LaGaGeS4 (space group P21) | ML-r2SCAN and r2SCAN+rVV10 | below-bandgap Fresnel reflectance 0.181
orthorhombic GdTeAt (space group Pmmn) | ML-r2SCAN and r2SCAN+rVV10 | ε0 − ε∞ 5.0